Estimates, from a fitted model

Columns: ML-estimated formation energy [eV/atom]; ML-estimated total thermal conductivity [W/m·K]; ML-estimated average atomic volume [Å³ per atom]; ML-estimated Debye temperature θ_D [K]
YbAsS4: -0.9 2.0 23 230
CeAs2: -1.1 2.2 23 280
Eu4Sn4TeO16: -2.6 4.2 13.1 430
LiBa2: -0.02 10 49 130
Sc2Ge: -0.9 5.4 20 420
BiBrCaSe2: -1.3 0.8 29 180
LaAs5WO17: -1.8 2.3 13.9 350
K3PdF5: -2.5 1.7 17.2 280
MgAl2Se4: -1.2 2.5 24 270
Ca0.2Fe0.8O: -1.8 4.0 10.8 470
cubic H3AsO4 [P-43n, No. 218]: -1.2 2.8 10.6 310
Ba2PtC2: -0.41 1.9 24 210
RbPb2Cl5: -1.5 0.47 29 150
Zn2NF: -1.1 6.3 13.1 370
K0.9Cs0.1CeF4 [P-6]: -4.0 1.9 15.9 320
SbCl: -0.55 1.2 30 150
YMg3: -0.14 41 25 360
Zr3Cd8Si2S18: -1.1 0.78 22 250
Cs0.88Mg1.12: 0.01 3.1 49 110
NaAs: -0.40 1.4 24 240
RbCa2SnI15Ru2: -0.8 0.43 40 110
cubic CsMgN [F-43m, No. 216]: -0.40 2.9 21 230
NaNiSe3: -0.52 2.4 22 200
Ta1.8Ti1.2Pt: -0.54 11 16.6 300
BaMgFe3F13: -3.1 2.5 13.1 370
SmHO2 [Pnma]: -2.8 2.7 11.7 380
Sr3Co4O9: -2.0 4.0 12.8 370
Ni0.93S0.9Te0.1: -0.47 10 14.6 370
Cr0.85V0.15O2: -2.2 5.4 9.7 660
MgHg2Cl6: -1.2 0.71 26 140
Nb0.2Ta0.8O0.89N: -2.1 5.0 10.8 490
NiC2O4: -1.3 5.7 10.1 520